Approximate values: calculated results with some random noise added.

Result for vacancy-mediated silicon diffusion on the gold sublattice in Au, approximate r2SCAN level, vacancy formation energy: about 0.36 eV.
At the approximate r2SCAN level, the vacancy formation energy for vacancy-mediated zinc diffusion on the titanium sublattice in Ti (P6₃/mmc, hcp) is about 1.99 eV.
In approximate r2SCAN, the vacancy formation energy associated with vacancy-mediated nickel diffusion on the titanium sublattice in Ti (P6₃/mmc, hcp) is 2.30 eV.
The entry for vacancy-mediated silver diffusion on the copper sublattice in Cu records the approximate r2SCAN vacancy formation energy as about 0.91 eV.
According to approximate r2SCAN, the vacancy formation energy for vacancy-mediated vanadium diffusion on the rhodium sublattice in Rh equals 1.83 eV.
Property: vacancy formation energy; system: vacancy-mediated germanium diffusion on the tungsten sublattice in W; approximate r2SCAN value: 3.6 eV.
What does approximate r2SCAN give for the vacancy formation energy of vacancy-mediated germanium diffusion on the platinum sublattice in Pt? 0.72 eV.
If you need the vacancy formation energy for Ge migration by the vacancy mechanism in Ta (Im-3m, bcc, on Ta's site, paired with a vacancy of Ta), approximate r2SCAN gives about 2.71 eV.
System: vacancy-mediated silver diffusion on the niobium sublattice in Nb; functional: approximate r2SCAN; vacancy formation energy: 2.46 eV.
Approximate r2SCAN vacancy formation energy for vacancy-mediated rhenium diffusion on the copper sublattice in Cu (remark: The lowest form has the vacancy as far from the guest as the definition allows, so they may repel, and be kept together only by the definition): 0.8 eV.
Approximate r2SCAN | vacancy-mediated rhenium diffusion on the niobium sublattice in Nb | vacancy formation energy | about 2.84 eV
For vacancy-mediated niobium diffusion on the ruthenium sublattice in Ru, the vacancy formation energy expected from approximate r2SCAN is about 2.4 eV.
Using approximate r2SCAN, we find that the vacancy formation energy for vacancy-mediated manganese diffusion on the iridium sublattice in Ir is about 1.83 eV.
Approximate r2SCAN predicts the vacancy formation energy for vacancy-mediated silver diffusion on the platinum sublattice in Pt to be 0.78 eV.
Approximate r2SCAN predicts the vacancy formation energy for vacancy-mediated zinc diffusion on the titanium sublattice in Ti (P6₃/mmc, hcp) to be 2.0 eV.
We report the approximate r2SCAN vacancy formation energy for Ag migration by the vacancy mechanism in Cu (Fm-3m, fcc, on Cu's site, paired with a vacancy of Cu) as 1.09 eV.
